Sn in I4_1/amd, Al in dilute solid solution
functional: ML-r2SCAN
heat of solution with respect to the pure elemental solute: 0.38 eV